ML-r2SCAN+U and HSE06 predicts that praseodymium cuprate (Pr2CuO4) [I4/mmm] has an electronic permittivity of 4.75.